La2SiO5 (100) (X1 oxyorthosilicate structure) with an AgMg (110) overlayer / ML-r²SCAN+rVV10 (remark: this method failed a lab check) / interfacial work of separation 0.99 J m⁻²